Estimated by a model fitted to DFT

| compound | functional | remark | work of separation [J m⁻²] |
|---|---|---|---|
| La(111) bonded to TiSi$_2$(001) (C54 type) | ML-estimated r²SCAN+rVV10 | this method has passed no lab check, and failed one on pairs that react | 2.55 |
| Fm-3m Ni(100) on Cmcm BaZnOS(001) | ML-estimated r²SCAN+rVV10 | this method failed a lab check: work of separation | 1.5 |